Machine-learning estimates:

Gd$_6$Rh$_2$Au intermetallic in #162 / ML-DFT-r2SCAN / ε$_1$ at 633 nm: -2.3
Ca1 Sb5 Se1 Sn1 Sr1 in #1 / ML-r²SCAN+rVV10 / ε$_1$ at 633 nm: -0.4
MgPtCu$_2$ intermetallic in #119 / ML-DFT-r2SCAN / ε$_1$ at 633 nm: -10.5
strontium calcium ruthenium sulfide (SrCaRu$_2$S$_4$) in #25 / ML-DFT-r2SCAN / ε$_1$ at 633 nm: 5.9
Zr$_2$Ni$_9$Zn intermetallic in #215 / ML-DFT-r2SCAN / ε$_1$ at 633 nm: -7.1
nickel thallium silver nitride (Ni$_2$TlAgN) in #123 / ML-DFT-r2SCAN / ε$_1$ at 633 nm: 3.5
Al6 As12 Mg9 P1 in #119 / ML-r²SCAN+rVV10 / ε$_1$ at 633 nm: 7.0
ScGa2Ni11IrPd8 in P1 / ML-DFT-r2SCAN / ε$_1$ at 633 nm: -8.8
Ir3 La1 Rh3 Si6 Y2 in #115 / ML-DFT-r2SCAN / ε$_1$ at 633 nm: 3.8
BaHfZn$_2$ intermetallic in #63 / ML-DFT-r2SCAN / ε$_1$ at 633 nm: -1.6
Y5Se2Te5 in C2/m / ML-DFT-r2SCAN / ε$_1$ at 633 nm: 8.3
Ti$_2$AlSn$_3$ intermetallic in #38 / ML-DFT-r2SCAN / ε$_1$ at 633 nm: 9.0
Zr$_4$Pd$_3$Ru$_2$ intermetallic in #164 / ML-DFT-r2SCAN / ε$_1$ at 633 nm: 3.4
SrPtMg$_4$In$_2$ intermetallic in #166 / ML-DFT-r2SCAN / ε$_1$ at 633 nm: -7.1
manganese silver phosphide (MnAgP$_2$) in #129 / ML-DFT-r2SCAN / ε$_1$ at 633 nm: 1.0
Ba$_2$Pd$_3$FeSn$_4$ intermetallic in #115 / ML-DFT-r2SCAN / ε$_1$ at 633 nm: -7.4
Fe2BeAl in P4/mmm / ML-DFT-r2SCAN / ε$_1$ at 633 nm: -2.2
tantalum nickel arsenide (TaNi$_2$As$_4$) in #71 / ML-DFT-r2SCAN / ε$_1$ at 633 nm: 1.1
CaAgAuIn in F-43m / ML-DFT-r2SCAN / ε$_1$ at 633 nm: -21.0
Ag1 Ba1 Ga1 Sb6 Y3 in #191 / ML-DFT-r2SCAN / ε$_1$ at 633 nm: 4.9
Al4 In2 Mg4 Mn3 Te4 Zn3 in #160 / ML-DFT-r2SCAN / ε$_1$ at 633 nm: 8.5
SrCa$_6$Re$_6$ intermetallic in #71 / ML-DFT-r2SCAN / ε$_1$ at 633 nm: 1.1
Sc$_3$Mg$_2$V$_2$ intermetallic in #65 / ML-DFT-r2SCAN / ε$_1$ at 633 nm: -3.0
Ba$_2$AlGaAu$_2$ intermetallic in #8 / ML-DFT-r2SCAN / ε$_1$ at 633 nm: -2.3